Surrogate-model predictions

ML-predicted r²SCAN+rVV10 run on P63/mmc Tc(0001) on P6/mmm TaB2(10-11) finished: work of separation (WoS) = 4.1 J m⁻²
ML-predicted r²SCAN+rVV10 run on hexagonal Re(0001) grown on orthorhombic TiGe2(111) finished: work of separation (WoS) = 3.68 J m⁻²
ML-predicted r²SCAN+rVV10 run on face-centered cubic Pd(110) grown on orthorhombic Sc2Se3(001) (remark: this method failed a lab check: work of separation) finished: work of separation (WoS) = 2.1 J m⁻²
ML-predicted r²SCAN+rVV10 run on orthorhombic HfSi(210) grown on rhombohedral Bi(01-12) finished: work of separation (WoS) = 1.27 J m⁻²
ML-predicted r²SCAN+rVV10 run on tetragonal Pd4S(001) grown on 4H SiC(11-20) (remark: this method failed a lab check: work of separation) finished: work of separation (WoS) = 3.63 J m⁻²
ML-predicted r²SCAN+rVV10 run on Re(0001)/litharge-type PbO(001) interface (remark: this method failed a lab check: a work of adhesion's change between two substrates) finished: interfacial cleavage energy = 0.86 J m⁻²
ML-predicted r²SCAN+rVV10 run on Os(0001)/rock salt-type VC(001) interface (remark: this method has passed no lab check, and failed one on pairs that react) finished: interfacial cleavage energy = 4.04 J m⁻²
ML-predicted r²SCAN+rVV10 run on CuPd(110)/scheelite-type CaMoO4(112) interface (remark: this method failed a lab check: a work of adhesion's change between two substrates) finished: interfacial cleavage energy = 0.78 J m⁻²
ML-predicted r²SCAN+rVV10 run on Pm-3m NdCd(100) on P63mc ZnO(10-10) (remark: this method failed a lab check: work of separation) finished: work of separation (WoS) = 2.56 J m⁻²
ML-predicted r²SCAN+rVV10 run on Fd-3m MgCu2(111) on P63/mmc Zn(0001) finished: work of separation (WoS) = 2.46 J m⁻²
ML-predicted r²SCAN+rVV10 run on tetragonal Nb4N5(001) grown on cubic KCl(100) (remark: this method failed a lab check: work of separation) finished: work of separation (WoS) = 0.48 J m⁻²
ML-predicted r²SCAN+rVV10 run on P42/nmc HfO2(100) on P42/mnm FeF2(001) finished: work of separation (WoS) = 1.33 J m⁻²